Estimated by a model fitted to DFT

[ML-r2SCAN] GaP [F-43m], Ga-site Mn with an adjacent Ga vacancy in the +1 charge state, zinc-blende: hopping barrier for long-range diffusion = 2.32 eV
[surrogate HSE06] bixbyite In2O3, complex of the Sn-on-In substitution and the Cu_i defect at nearest-neighbour separation: binding energy (positive if they attract) (Sn_In(+1) + Cu_i(+1) → Sn_In–Cu_i(+2)) = -0.3 eV
[ML-HSE06] zinc-blende GaSb, calcium on the gallium site next to a potassium atom at an interstitial site: charge-neutral pair binding energy = 1.13 eV
[estimated r2SCAN] rhombohedral LiTaO3, interstitial S [-2]: migration barrier = 1.24 eV
[ML-estimated r2SCAN] ZrO2 [P42/nmc], diffusing Zn interstitials [+2], tetragonal: long-range migration barrier = 1.66 eV
[ML-estimated HSE06] β-Si3N4, nitrogen in place of one silicon atom next to sodium at a silicon site: binding energy (positive if they attract) (between neutral defects) = 2.92 eV
[ML-HSE06] wurtzite GaN, O on N's site next to Ti on Ga's site: binding energy for O_N(+1) + Ti_Ga(+1) → O_N–Ti_Ga(+2) = -0.59 eV
[surrogate HSE06] bulk 2H-MoS2, Re in interstitial configuration in the -1 charge state: kinetic barrier to long-range diffusion = 1.53 eV
[estimated HSE06] beta-Ga2O3 [C2/m], nearest-neighbor pair of an extra, interstitial Ni atom and Fe in place of one Ga atom: binding energy (positive if they attract) (Fe_Ga(0) + Ni_i(+2) → Fe_Ga–Ni_i(+2)) = 0.06 eV
[estimated HSE06] SiGe, ordered as zinc blende (the real alloy is random), B atom occupying a Si site paired with substitutional P on the Ge sublattice: equilibrium binding energy at the valence band's top = 0.3 eV
[surrogate HSE06] cubic BAs [F-43m], Ba at a B site paired with a N atom at an interstitial site (remark: shallow levels aren't counted): thermodynamic charge transition level (0/-1) from the valence band = 1.14 eV
[ML-predicted r2SCAN] GaAs [F-43m], migration of interstitial F, zinc-blende, charge +1: hopping barrier for long-range diffusion = 1.24 eV